Estimates from a network trained on simulations for materials that may not exist (not simulated directly).

ML-r2SCAN run on La₂ScGa₂ (Immm) finished: cohesive energy = 4.1 eV/atom
ML-r2SCAN run on Ba₃MgIn (C2/m) finished: cohesive energy = 2.3 eV/atom
ML-r2SCAN run on Ba₂Ag₂Ge (P4/mbm) finished: cohesive energy = 3.1 eV/atom
ML-r2SCAN run on CaAg₂WSe₄ (Pma2) finished: cohesive energy = 3.9 eV/atom
ML-r2SCAN run on La6Zn5Si (Cmmm) finished: cohesive energy = 3.3 eV/atom
ML-r2SCAN+rVV10 run on Ca₂YLiTe₄ (I4/mmm) finished: cohesive energy = 4.3 eV/atom
ML-r2SCAN run on ordered Cs₀.₂₅Na₀.₇₅MgH₃ (Im-3) finished: cohesive energy = 2.2 eV/atom
ML-r2SCAN run on KCaNbO₄ (Cmcm) finished: cohesive energy = 5.9 eV/atom
ML-r2SCAN+rVV10 run on C₁₀H₁₈O₂ (P2₁) finished: cohesive energy = 4.4 eV/atom
ML-r2SCAN+rVV10 run on Ge7TaTe16 (I-4) finished: cohesive energy = 3.2 eV/atom
ML-r2SCAN+rVV10 run on C₁₆H₂₀N₂O (C2) finished: cohesive energy = 4.8 eV/atom
ML-r2SCAN run on Ca4Ag3 (R-3) finished: cohesive energy = 2.6 eV/atom
ML-r2SCAN+rVV10 run on ordered CsI₀.₂Cl₀.₈ (C2/m) finished: cohesive energy = 3.2 eV/atom
ML-r2SCAN run on ScPSe₄ (Cmc2₁) finished: cohesive energy = 3.8 eV/atom
ML-r2SCAN run on BaLa₃Zn₄ (P4/mmm) finished: cohesive energy = 2.7 eV/atom
ML-r2SCAN run on LaMgPd₂Y₂ (P-3m1) finished: cohesive energy = 4.3 eV/atom
ML-r2SCAN run on Ca₂Ge₂Si (C2/m) finished: cohesive energy = 3.9 eV/atom
ML-r2SCAN run on Sr2Sc2Ti2Zn4Ge7Rh20 (Fm-3m) finished: cohesive energy = 5.1 eV/atom
ML-r2SCAN run on Ca9Zr3In3Ga13 (P-4m2) finished: cohesive energy = 3.4 eV/atom
ML-r2SCAN+rVV10 run on Pt₄Si₂Bi₅ (P2/m) finished: cohesive energy = 4.5 eV/atom
ML-r2SCAN run on LaSc₃As₄ (Cmmm) finished: cohesive energy = 5.0 eV/atom
ML-r2SCAN run on RbInSe₂ (rubidium indium diselenide) (I-42d) finished: cohesive energy = 3.1 eV/atom
ML-r2SCAN+rVV10 run on Cs₈UTeO₁₀ (P3) finished: cohesive energy = 4.1 eV/atom
ML-r2SCAN run on RbLa₃Pb₄Sb₂Te₂O₂₄ (P1) finished: cohesive energy = 4.6 eV/atom